# Machine-learning estimates for real and hypothetical materials

| Formula | Space group | Functional | Elastic constant (C44) [GPa] |
|---|---|---|---|
| Zr3AgSn2 | P4/mmm | ML-r2SCAN | 71.1 |